Surrogate-model predictions

We ran ML-r²SCAN+rVV10 on cubic HoRh (110) on a cubic Cu₃Au (110) substrate and found that its work of separation per unit area is 3.05 J/m^2.
We ran ML-r²SCAN+rVV10 on rhombohedral RbSmO₂ (101̄4) on a cubic CsCl (100) substrate and found that its work of separation per unit area is 0.36 J/m^2.
When Pnma Ru2Si(010) on R-3c Ti2O3(01-12) is calculated with ML-r²SCAN+rVV10, the work of separation per unit area is 2.84 J/m^2.
When cubic InSb (111)A on a cubic ZrO₂ (111) substrate is calculated with ML-r²SCAN+rVV10, the work of separation per unit area is 0.53 J/m^2.
We ran ML-r²SCAN+rVV10 on tetragonal Mo₂N (101) on a cubic KBr (110) substrate (remark: this method failed a lab check: work of separation) and found that its work of separation per unit area is 0.7 J/m^2.
We ran ML-r²SCAN+rVV10 on tetragonal Fe₂B (211) on a hexagonal Er (101̄0) substrate and found that its work of separation per unit area is 3.65 J/m^2.
We ran ML-r²SCAN+rVV10 on Zr(0001) on PdSi(011) (MnP structure) (remark: this method has passed no lab check, and failed one on pairs that react) and found that its interface separation energy is 3.76 J/m^2.
We ran ML-r²SCAN+rVV10 on hexagonal CdSe (101̄0) on an orthorhombic AlTaO₄ (010) substrate and found that its work of separation per unit area is 0.58 J/m^2.
When P63/mmc MoTe2(0001) on Ima2 Ba2In2O5(100) is calculated with ML-r²SCAN+rVV10, the work of separation per unit area is 0.44 J/m^2.
We ran ML-r²SCAN+rVV10 on hexagonal Cd (101̄0) on a rhombohedral CuRhO₂ (101̄4) substrate (remark: this method failed a lab check: work of separation) and found that its work of separation per unit area is 2.13 J/m^2.
We ran ML-r²SCAN+rVV10 on cubic YbHg (100) on a rhombohedral Sb₂Te₂Se (0001) substrate (remark: this method failed a lab check: work of separation) and found that its work of separation per unit area is 1.86 J/m^2.
We ran ML-r²SCAN+rVV10 on orthorhombic PdSi (111) on a hexagonal La (0001) substrate and found that its work of separation per unit area is 2.84 J/m^2.
We ran ML-r²SCAN+rVV10 on orthorhombic ZrGe (010) on a tetragonal MgF₂ (101) substrate (remark: this method failed a lab check: work of separation) and found that its work of separation per unit area is 0.69 J/m^2.
When the TiAl (101)/MgWO₄ (010) interface is calculated with ML-r²SCAN+rVV10 (remark: this method failed a lab check: a work of adhesion's change between two substrates), the interface separation energy is 1.44 J/m^2.
We ran ML-r²SCAN+rVV10 on cubic InAs (110) on a tetragonal Cu₂CdGeTe₄ (001) substrate and found that its work of separation per unit area is 0.47 J/m^2.
We ran ML-r²SCAN+rVV10 on cubic BaSnO₃ (100) on an orthorhombic Sr₂Ta₂O₇ (010) substrate and found that its work of separation per unit area is 1.23 J/m^2.